Estimates, from a fitted model

Table. ML-estimated thermal conductivity [W/(m K)].
V₂Ge₃ 3.74
Zr0.06Ti0.94CoSb 16.8
LiMnTe₂ 6.6
V₂PtSe₆ (C2/m) 3.79
Cs₂Al₂Zr₅ 5.3
TiVN (Pnma) 33.8
LiCrSe2 1.75
Tb₃GaSe₆ 1.01
GeCl3 1.34
Al0.9Ga0.1N 27.7
Cu₀.₉₅Au₀.₀₅In₀.₉₆Ge₂ (I-42d) 25.0
Al₄SiGeO₁₀ 6.6
ZnSnP₀.₅₈As₁.₄₂ 2.86
europium triiodide 0.95
Sn₀.₁₂Ca₀.₈₈S 2.57
RbSmW2O6 6.2
Er(InSe₂)₃ 0.72
La₂Zr₂O₆.₈₆Te₀.₁₄ 1.81
CuCr₀.₆₅Sn₁.₃₅S₄ 1.10
MgSiN₂Lu₀.₀₁₇La₀.₀₀₃O₀.₀₃ (Pna2₁) 16.0
Mo₀.₇₈Ta₀.₂₂S₂ 15.6
Eu3TaO7 1.91
BaSiS3 1.03
K3SiHF8 1.14
GeK2S5Sc2 1.80
Ca₄LaLu₃O₁₀ 1.55
KInSe₆ 0.63
RbCoS₂ 3.01
YCoSb 2.45
Au₃SnP₇ 3.07
BaH₃I₃O₁₀ 0.87
ZrS₀.₃₅Se₁.₆₅ 4.82